Surrogate-model predictions

compound; space group; system; theory; remark; result
α-Al2O3; -; first-neighbour pair formed by Hf on the Al sublattice and an extra Cu atom between lattice sites; surrogate HSE06; shallow levels aren't counted; transition level above valence band (-1/-2) 7.72 eV
alpha-quartz SiO2; P3221; complex of Cu substituting for Si and As occupying one Si site at nearest-neighbour separation; ML-estimated HSE06; shallow levels aren't counted; ε(+1/0) − E_V 0.79 eV